Estimates, from a fitted model

Columns: ML-estimated band gap [eV]; ML-estimated enthalpy of formation [eV/atom]
Zn$_{0.69}$Mn$_{0.31}$S is 3.40 -1.02
Sn$_{0.999}$In$_{0.001}$Te is 0.22 -0.31
AgCd$_{2}$AlS$_{4}$ is 2.56 -0.82
BaCu$_{2}$SiS$_{4}$ is 3.16 -1.12
Zn$_{0.14}$Mg$_{0.86}$WO$_{4}$ is 4.09 -2.54
Na2CdSnSe4 is 2.08 -0.84
Hg$_{3}$H$_{4}$W$_{2}$O$_{11}$ is 3.49 -1.30
CeTl$_{2}$P$_{2}$S$_{6.94}$Se$_{0.06}$ is 2.36 -0.89
NaEuAsS$_{3}$ is 1.85 -1.29
NaCe$_{0.3}$Pr$_{0.7}$O$_{3}$ is 2.89 -2.79
Lu0.98Sm0.02PO4 is 8.61 -3.39
NaIn$_{9}$Se$_{14}$ is 1.70 -0.68
CaSbF5 is 5.87 -3.15
Tm0.1Ho0.9ScO3 is 5.83 -3.93
Ba$_{2}$VNiO$_{6}$ is 1.66 -2.61
Li0.2Ag0.8GaSe2 is 1.93 -0.61
In$_{1.6}$Ag$_{0.3}$S$_{2.7}$ is 1.76 -0.68
Ca3Yb2TeWO7 is 1.79 -3.01
Pt$_{0.3128}$Ni$_{0.3672}$Ga$_{0.64}$Ge$_{0.35}$S$_{2}$ is 1.59 -0.68
Rb$_{2}$MnGe$_{2}$Se$_{6}$ is 1.89 -0.81
ScTlCl$_{4}$ is 4.41 -1.99
Ti$_{0.99}$Bi$_{0.01}$O$_{2}$ is 3.17 -3.25
CsCeMgSe$_{3}$ (#63) is 2.52 -1.87
GaP$_{3}$O$_{9}$ (#15) is 7.27 -2.41
PrSeF is 2.27 -3.17
Cs$_{2}$TeI$_{4.8}$Br$_{1.2}$ is 1.58 -0.95
AgZn2Si0.15Al0.85Se4 (I-42m) is 2.31 -0.75
SmNa₃As₂S₈ (C2/c) is 2.24 -0.98
GaP$_{0.91}$Sb$_{0.09}$ is 1.98 -0.47
GaP$_{0.19}$Sb$_{0.81}$ is 0.85 -0.26
Ba$_{2}$MnNa$_{0.4}$Ag$_{1.46}$Se$_{2}$O$_{2}$ is 1.47 -1.80
Lu0.1Yb0.9VO4 is 3.77 -3.15